Q: What does ML-r²SCAN give for K3Sc4Be4HSe12 in P-1 (remark: without LO-TO splitting)?
A: The highest Γ-point phonon frequency is 1051 cm^-1.

Task: estimate the ML-r²SCAN result for the (100) B2Co2Na surface in I4/mmm.
Answer: surface energy 1.5 J m-2